Compound	Symmetry	Functional	Estimated energy gap [eV]
Mo7SeO24	#40	ML-r²SCAN+rVV10	1.84